## amorphous Mg52Al29Si19 oxide
ML-r²SCAN results
remark: a learned potential made the glass
estimated energy gap including band tails: 3.9 eV

## amorphous silicon-antimony-tellurium-sulfur (4 at.% Si, 11 at.% Sb, 67 at.% Te and 18 at.% S)
ML-HSE results
remark: a learned potential made the glass
estimated band gap excluding tail states: 1.3 eV

## amorphous antimony-selenium-sulfur (7 at.% Sb, 53 at.% Se and 40 at.% S)
ML-r²SCAN+D3 results
remark: a learned potential made the glass
estimated band gap excluding tail states: 1.6 eV

## amorphous As92Sr8 oxide
ML-r²SCAN results
remark: a learned potential made the glass
estimated energy gap including band tails: 3.1 eV

## amorphous germanium-antimony-tellurium-selenium (34 at.% Ge, 13 at.% Sb, 24 at.% Te and 29 at.% Se)
ML-r²SCAN+D3 results
remark: a learned potential made the glass
estimated band gap excluding tail states: 1.2 eV

## amorphous silicon-sulfur (44 at.% Si and 56 at.% S)
ML-HSE results
remark: a learned potential made the glass
estimated band gap excluding tail states: 3.1 eV

## amorphous Ta43Si38Al19 oxide
ML-HSE results
remark: a learned potential made the glass
estimated energy gap including band tails: 4.9 eV

## amorphous Ge30Te62Se8
ML-r²SCAN+D3 results
remark: a learned potential made the glass
estimated band gap excluding tail states: 1.0 eV